Estimated by a model fitted to DFT

{"compound": "beta-Ga2O3", "system": "Ga-site Ca complexed with Cl in an interstitial position", "method": "ML-HSE", "remark": "shallow levels aren't counted", "double donor level (2+/1+) below E_c [eV]": 3.83}
{"compound": "MgO", "space_group": "Fm-3m", "system": "Na on Mg's site next to interstitial Fe", "method": "ML-HSE", "remark": "shallow levels aren't counted", "double donor level (2+/1+) below E_c [eV]": 4.67}
{"compound": "C", "space_group": "Fd-3m", "system": "Bi substitutional complexed with H in an interstitial position", "method": "ML-HSE", "remark": "shallow levels aren't counted", "double acceptor level (1-/2-) below E_c [eV]": 0.15}
{"compound": "monoclinic ZrO2", "space_group": "P2_1/c", "system": "O-site C complexed with O-site I", "method": "ML-estimated HSE", "remark": "shallow levels aren't counted", "transition level (3+/1+) below E_c [eV]": 2.52}
{"compound": "zinc-blende SiGe", "space_group": "F-43m", "system": "Sn on Ge's site next to interstitial Co, an ordered alloy", "method": "ML-estimated HSE", "remark": "shallow levels aren't counted", "donor level (1+/0) below E_c [eV]": 0.05}
{"compound": "α-SnO", "space_group": "P4/nmm", "system": "Sn-site Mg complexed with Cr in an interstitial position", "method": "ML-predicted HSE", "remark": "shallow levels aren't counted", "donor level (1+/0) below E_c [eV]": 0.2}
{"compound": "monoclinic HfO2", "space_group": "P2_1/c", "system": "Hf-site Si complexed with O-site Si", "method": "ML-HSE", "remark": "shallow levels aren't counted", "transition level (4+/2+) below E_c [eV]": 3.04}
{"compound": "cubic Y2O3", "space_group": "Ia-3", "system": "Y-site Al complexed with Y-site Ni", "method": "ML-predicted HSE", "remark": "shallow levels aren't counted", "double acceptor level (1-/2-) below E_c [eV]": 1.13}
{"compound": "zincblende InP", "space_group": "F-43m", "system": "P-site O complexed with Na in an interstitial position", "method": "ML-HSE", "remark": "shallow levels aren't counted", "double donor level (2+/1+) below E_c [eV]": 0.59}
{"compound": "zinc-blende GaAs", "space_group": "F-43m", "system": "Ni on Ga's site next to a vacancy of As", "method": "ML-HSE", "remark": "shallow levels aren't counted", "transition level (2+/0) below E_c [eV]": 1.17}
{"compound": "cubic CeO2", "system": "Fe in an interstitial position complexed with vanadium in an interstitial position", "method": "surrogate HSE", "remark": "shallow levels aren't counted", "transition level (6+/5+) below E_c [eV]": 2.48}
{"compound": "Si2N2O", "space_group": "Cmc21", "system": "B on Si's site next to Ta on Si's site", "method": "surrogate HSE", "remark": "shallow levels aren't counted", "acceptor level (0/1-) below E_c [eV]": 1.6}
{"compound": "4H-SiC", "system": "Si-site Be complexed with Mn in an interstitial position", "method": "estimated HSE", "remark": "shallow levels aren't counted", "double donor level (2+/1+) below E_c [eV]": 3.11}
{"compound": "hexagonal La2O3", "space_group": "P-3m1", "system": "As on La's site next to As on La's site", "method": "ML-predicted HSE", "remark": "shallow levels aren't counted", "transition level (4-/6-) below E_c [eV]": 0.57}
{"compound": "HfZrO4", "space_group": "Pc", "system": "Li on Hf's site next to interstitial H, an ordered alloy", "method": "surrogate HSE", "remark": "shallow levels aren't counted", "double donor level (2+/1+) below E_c [eV]": 5.08}
{"compound": "quartz-type GeO2", "system": "Ge-site Al complexed with vanadium in an interstitial position", "method": "surrogate HSE", "remark": "shallow levels aren't counted", "double donor level (2+/1+) below E_c [eV]": 5.19}